Wherever a method is named below, the value is a machine-learned estimate of what it would give, not a calculation or measurement. Some random noise has been added.

Note on fluorite-type lead fluoride (111) covered first with H impurities at 4.4e14 cm⁻² and then with palladium(001) (remark: this method failed a lab check: a work of adhesion's change between two substrates): work of adhesion (energy per area to part the interface into relaxed surfaces, leaving the impurity where the energy is lower) with ML-estimated r2SCAN+rVV10 is 0.93 J/m2.
What does ML-estimated hybrid DFT (HSE06) give for the E_bind for neutral pair from neutral constituents (energy cost of separating the pair) of interstitial Al next to interstitial Zr in diamond-cubic Ge (Fd-3m)? 1.4 eV.
[ML-estimated r2SCAN+rVV10] The interfacial work of separation for the sodium(110)/zirconia(111) (baddeleyite type) stack with Zr at an areal density of 11.1 nm^-2 between the layers (remark: this method failed a lab check: a work of adhesion's change between two substrates) is about 1.1 J/m2.
The ML-estimated hybrid DFT (HSE06) binding energy (positive if they attract) (between neutral defects) for an Au_i-Li_i pair in θ-alumina (#12) is 3.15 eV.
For the complex binding energy (positive means attraction) for neutral pair from neutral constituents of a complex of O in an interstitial position and Sc at the Si position (O_{i}–Sc_{Si}) in zinc blende Si0.5Ge0.5 (alloy in an ordered configuration), ML-estimated hybrid DFT (HSE06) yields 0.8 eV.
At the ML-estimated DFT (r2SCAN) level, the film-substrate work of separation (including relaxation, with the impurity remaining on the surface where it is more stable) for a film of gold(111) on rock salt-type niobium nitride (001) with Mn at an areal density of 11.3 nm^-2 at the interface (remark: not checked against measurements) is about 2.9 J/m2.
Applied to the indium(101)/fluorite-type cobalt disilicide (110) boundary decorated with 5.0 atoms/nm² of Cl (remark: this method has passed no lab check, and failed one on pairs that react), ML-estimated r2SCAN+rVV10 gives the work of separation (relaxed separated slabs minus the joined interface, per unit area, with the impurity on its preferred side) as about 0.9 J/m2.
According to ML-estimated DFT (r2SCAN), the segregation energy per atom (most stable interface position minus a position inside the semiconductor) for one Pd atom in an interstitial position at the BaSi6/silicon(001) interface (remark: an idealized interface) equals -1.7 eV.
What does ML-estimated hybrid DFT (HSE06) give for the pair binding energy for neutral pair from neutral constituents (energy cost of separating the pair) of a zinc monovacancy next to zinc-site vanadium in ZnO? about 4.20 eV.
The ML-estimated DFT (r2SCAN) functional places the dopant segregation energy for one S atom in an interstitial position at the interface between yttrium and germanium(111) (remark: an idealized interface) at -4.5 eV.
ML-estimated DFT (r2SCAN) predicts the dopant segregation energy (best interface site relative to the semiconductor interior, negative if the interface is preferred) for substitutional Zn on the Si site where ZrGa meets silicon(110) (remark: an idealized interface) to be -2.43 eV.
Here the relaxed work of separation (cost per unit area of detaching the film, with the impurity on the more favourable face) for niobium(110) bonded to N-terminated ε-Fe2N-type ditantalum nitride (-12-11) with 2.9e14 F atoms per square centimetre in between (remark: not checked against measurements) is given by ML-estimated DFT (r2SCAN) as 2.59 J/m2.
The interface segregation energy (referenced to the dopant inside the semiconductor, negative if the best interface site attracts it) obtained with ML-estimated DFT (r2SCAN) for interstitial Zr at the interface that silicon(001) forms with tantalum hemicarbide (remark: an idealized interface) is -2.13 eV.
Result for a La_Ge-Pd_i pair in diamond-cubic germanium, ML-estimated hybrid DFT (HSE06) level, binding energy of the complex for neutral defects (positive = bound): 2.0 eV.
